# Output of a DFT surrogate (not simulated directly)

[ML-r2SCAN meta-GGA] hexagonal Ag1 In1 Si1 (P-62m, hexagonal), interchange of one Ag atom and one Si atom, charge: 0: defect formation energy E_form of a closely spaced antisite pair = 0.3 eV
[an ML model of a dielectric-dependent hybrid+SOC] KNbO3–K0.5Na0.5SbO3 heterointerface, (001) orientation, at the in-plane lattice constant of KNbO3 (remark: this method failed a lab check): valence band step from K0.5Na0.5SbO3 to KNbO3 = 0.4 eV
[ML-r²SCAN+rVV10 with HSE06 band edges] trigonal Nd2O2Se(0001)/tetragonal TmOI(001) junction (remark: 4f levels left out): valence band step from TmOI to Nd2O2Se = 2.1 eV
[ML-r2SCAN meta-GGA] cubic Ge1 Nb2 O7(210) slab (Pa-3, cubic): ionization potential = 7.6 eV
[ML-r²SCAN+rVV10 with HSE06 band edges] tetragonal ordered Mg0.25Cd0.75Te (I-42m, tetragonal), In_Cd (remark: further charges may be stable): (0/+1) donor level above the valence band = 1.9 eV
[ML-r²SCAN with HSE06's shift] amorphous Y57Al24Cu19 oxide (remark: a learned potential made the glass; this method failed a lab check): estimated Tauc band gap = 4.3 eV
[ML-r²SCAN with HSE06 band edges] hexagonal Al1 B1 Ca1 F2 O3 (P-62c, hexagonal), O_F (remark: further charges may be stable): (−1/0) acceptor level above the valence band = 2.7 eV
[ML-r²SCAN+rVV10] monoclinic C9H11N3O4 (P2_1, monoclinic): effective hole mass = 9 m_0
[ML-r²SCAN with HSE06 band edges] Ca5Si3/AlGaN2(10-10) contact (remark: this method failed a lab check): Schottky barrier height for electrons = 1.9 eV
[ML-r2SCAN meta-GGA] Si0.53Ta0.29Y0.18O1.11N0.63 glass (remark: a learned potential made the glass): ΔE_form = -2.3 eV atom⁻¹
[ML-r2SCAN meta-GGA] amorphous Co52Ti48 (remark: a learned potential made the glass): per-atom formation energy = -0.1 eV atom⁻¹
[ML-r2SCAN meta-GGA] (SiO2)0.936(Sc2O3)0.064 glass (remark: a learned potential made the glass): ΔE_form = -3.0 eV atom⁻¹
[ML-r²SCAN with HSE06's shift] (TiO2)0.662(Ga2O3)0.25(GeO2)0.088 glass (remark: a learned potential made the glass; this method failed a lab check): estimated Tauc band gap = 4.2 eV
[ML-r2SCAN meta-GGA] hexagonal Ir1 Nb8 Pd3 Sc21 (P6mm, hexagonal): ω_p = 1.3 eV
[ML-r²SCAN+rVV10] monoclinic SrNb2O6(010)/cubic YNiBi(110) interface (remark: this method failed a lab check): interfacial work of separation = 1.2 J m-2
[ML-r2SCAN meta-GGA] tetragonal Al2 Sn2 Sr1 (P4_2mc, tetragonal): elastic shear modulus = 16 GPa